BaCr on ZrO2 by ML-r2SCAN meta-GGA (remark: a learned potential made the glass; this method failed a lab check) → WF_eff 3.57 eV
KMo4O14Rb3 (I4/m) by ML-r2SCAN meta-GGA → hole effective mass mp* 19.6 mₑ
PdTe deposited on InGaP2(110) by ML-r2SCAN meta-GGA → interface energy 0.49 J/m^2
Mn2P2Yb(10-12) slab (P-3m1) by ML-r2SCAN meta-GGA → work function 3.63 eV
AlIn3P4 (P31m) by ML-r2SCAN meta-GGA → isotopically pure average lattice thermal conductivity at 300 K (r2SCAN, BTE) 36 W/(m·K)
HfRu5Ti4 (P4/mmm) by ML-r2SCAN meta-GGA → Drude plasma frequency 4.15 eV
Rb2ScSi4O10F (P21/m) by ML-HSE06 hybrid DFT → estimated energy band gap 6.81 eV
MgB12 (magnesium dodecaboride) (Fm-3m), (210) facet by ML-r2SCAN meta-GGA → surface energy 2.54 J/m^2
interface of In0.4375Al0.375Ga0.1875P with AlxGa1−xAs (x = 0.375) on a (001) GaAs substrate by ML-HSE06 + spin-orbit coupling (remark: this method failed a lab check) → conduction band step from In0.4375Al0.375Ga0.1875P to Al0.375Ga0.625As 0.15 eV
HoAsO4 (holmium(III) arsenate) (I4_1/amd), N atom occupying an O lattice site by ML-HSE06 hybrid DFT (remark: further charges may be stable; 4f levels left out) → charge-state transition level (0/-) referenced to the VBM 2.93 eV
YGa deposited on F-terminated diamond(001) by ML-r2SCAN with HSE06 band edges (remark: this method failed a lab check) → n-type barrier height 0.32 eV
Ba2Nb7O10 (I4/mmm), neutral O vacancy, O-rich by ML-r2SCAN meta-GGA → formation energy E_f 5.82 eV
HfS3 (hafnium trisulphide) (Cmcm), Cl atom occupying a S lattice site by ML-HSE06 hybrid DFT (remark: further charges may be stable) → charge-state transition level (0/-) referenced to the VBM 1.62 eV
BaO7Ta2Tl2(114) slab (I4/mmm) by ML-r2SCAN meta-GGA → ionization potential 5.30 eV
Hg0.4375Cd0.5625S/Al0.9375Ga0.0625Sb on InP(001) by ML-HSE06 + spin-orbit coupling (remark: this method failed a lab check) → valence band step from Al0.9375Ga0.0625Sb to Hg0.4375Cd0.5625S -1.46 eV
AgO6ScSi2 (C2/c), neutral missing O atom, O-rich by ML-r2SCAN meta-GGA → formation energy E_f 5.01 eV
a-Zr0.45Hf0.36Y0.13Si0.06O1.935 by ML-r2SCAN+rVV10 (remark: a learned potential made the glass) → dens. 6.74 g/cm³
AmO4Sr2 (Pbam), neutral missing O atom, O-rich by ML-r2SCAN meta-GGA → formation energy E_f 5.09 eV
AlNaS2 (R-3m), Al antisite on the S site, under the most favorable growth conditions for the defect by ML-r2SCAN+rVV10 with HSE06 band edges (remark: further charges may be stable) → ΔHf (EF = E_VBM + Eg/2) 3.09 eV
Cd2SSe(01-18) slab (R3m) by ML-r2SCAN meta-GGA → surface energy 0.42 J/m^2
a-Zr0.88Na0.12O1.82 by ML-r2SCAN with HSE06's shift (remark: a learned potential made the glass; this method failed a lab check) → estimated Tauc gap 5.13 eV
NdS2 (P21/c), (010) surface by ML-r2SCAN+rVV10 (remark: 4f levels left out) → ionization potential 5.24 eV
interface of ZnTe with Hg0.6875Zn0.25Cd0.0625Se on a (001) ZnTe substrate by ML-HSE06 + spin-orbit coupling (remark: this method failed a lab check) → conduction band step from ZnTe to Hg0.6875Zn0.25Cd0.0625Se -1.58 eV
Br5Hg2I(001) slab (C2) by ML-r2SCAN meta-GGA → surface energy 0.06 J/m^2